| crystal | symmetry | theory | result |
|---|---|---|---|
| Cs2NaNd(BO3)2 | Pbcm, #57 | ML-r2SCAN meta-GGA | G 25 GPa |
| CdGe6Te7 | R3 | ML-r2SCAN+rVV10 | average electron effective mass 0.27 m₀ |